ML estimates for materials that may not exist

melt-quenched amorphous SiO2–B2O3–P2O5 (69.3 mol% SiO2, 20.3 mol% B2O3, 10.5 mol% P2O5) by ML-r2SCAN meta-GGA (remark: a learned potential made the glass) → dielectric constant κ (static) 3.85
amorphous P47Ge27Au26 oxide by ML-r2SCAN meta-GGA (remark: a learned potential made the glass) → dielectric constant κ (static) 7.6
a-Ga72Sn15As13 by ML-r2SCAN meta-GGA (remark: a learned potential made the glass) → dielectric constant κ (static) 23.6
melt-quenched amorphous Ta2O5–La2O3–TiO2 (51.8 mol% Ta2O5, 26.8 mol% La2O3, 21.4 mol% TiO2) by ML-r2SCAN meta-GGA (remark: a learned potential made the glass) → dielectric constant κ (static) 20.9
amorphous Zr93Ti7 oxide by ML-r2SCAN meta-GGA (remark: a learned potential made the glass) → dielectric constant κ (static) 24.4
melt-quenched amorphous ZrO2-Ta2O5-Lu2O3 (molar ratio 92.5:5.9:1.6) by ML-r2SCAN meta-GGA (remark: a learned potential made the glass) → dielectric constant κ (static) 23.5
amorphous As57K27B8Li8 oxide by ML-r2SCAN meta-GGA (remark: a learned potential made the glass) → dielectric constant κ (static) 7.9
melt-quenched amorphous Al2O3–SnO2–SiO2 (39.9 mol% Al2O3, 36.4 mol% SnO2, 23.8 mol% SiO2) by ML-r2SCAN meta-GGA (remark: a learned potential made the glass) → dielectric constant κ (static) 9.4
melt-quenched amorphous Ti0.46La0.3Ta0.24O0.79N0.79 by ML-r2SCAN meta-GGA (remark: a learned potential made the glass) → dielectric constant κ (static) 28.8
melt-quenched amorphous MgO–B2O3–SiO2 (52.2 mol% MgO, 24.2 mol% B2O3, 23.6 mol% SiO2) by ML-r2SCAN meta-GGA (remark: a learned potential made the glass) → dielectric constant κ (static) 6.35
amorphous Ge59Si25Hf16 oxide by ML-r2SCAN meta-GGA (remark: a learned potential made the glass) → dielectric constant κ (static) 6.56
melt-quenched amorphous Ta2O5-Al2O3-La2O3 (molar ratio 80:11:9) by ML-r2SCAN meta-GGA (remark: a learned potential made the glass) → dielectric constant κ (static) 17.5
amorphous Si66Au34 oxide by ML-r2SCAN meta-GGA (remark: a learned potential made the glass) → dielectric constant κ (static) 5.95
amorphous Si46Pb38Nb16 oxide by ML-r2SCAN meta-GGA (remark: a learned potential made the glass) → dielectric constant κ (static) 12.5
melt-quenched amorphous Y2O3–HfO2–PbO (25 mol% Y2O3, 43.7 mol% HfO2, 31.2 mol% PbO) by ML-r2SCAN meta-GGA (remark: a learned potential made the glass) → dielectric constant κ (static) 20.7
amorphous Al78Ni22 oxide by ML-r2SCAN meta-GGA (remark: a learned potential made the glass) → dielectric constant κ (static) 9.3
amorphous Sn73Ga14As13 oxide by ML-r2SCAN meta-GGA (remark: a learned potential made the glass) → dielectric constant κ (static) 13.7
melt-quenched amorphous C7H25N17Si51 (2.124 g/cc) by ML-r2SCAN meta-GGA (remark: a learned potential made the glass) → dielectric constant κ (static) 10.2
amorphous Y63Al37 oxide by ML-r2SCAN meta-GGA (remark: a learned potential made the glass) → dielectric constant κ (static) 15.0
amorphous Lu83N17 at 2.651 g/cm³ by ML-r2SCAN meta-GGA (remark: a learned potential made the glass) → dielectric constant κ (static) 16.3
melt-quenched amorphous Si0.88Sr0.12O0.96N0.61 by ML-r2SCAN meta-GGA (remark: a learned potential made the glass) → dielectric constant κ (static) 6.97
melt-quenched amorphous Al2O3–SiO2–Ta2O5–Y2O3 (39.3 mol% Al2O3, 36.1 mol% SiO2, 13.9 mol% Ta2O5, 10.7 mol% Y2O3) by ML-r2SCAN meta-GGA (remark: a learned potential made the glass) → dielectric constant κ (static) 9.7
melt-quenched amorphous ZnO–In2O3–HfO2 (67.1 mol% ZnO, 26.6 mol% In2O3, 6.3 mol% HfO2) by ML-r2SCAN meta-GGA (remark: a learned potential made the glass) → dielectric constant κ (static) 15.0
melt-quenched amorphous SiO2–B2O3–ZrO2 (59.3 mol% SiO2, 16.3 mol% B2O3, 24.4 mol% ZrO2) by ML-r2SCAN meta-GGA (remark: a learned potential made the glass) → dielectric constant κ (static) 5.88